Rough figures, taken from calculations and perturbed at random

Formula & Space group & Case & Method & Binding energy (positive if they attract) (between neutral defects) [eV] \\
\hline
monoclinic HfO2 & P21/c & Sc at a site normally held by Hf and Ti at a site normally held by Hf on neighbouring sites & approximate HSE06 & 0 \\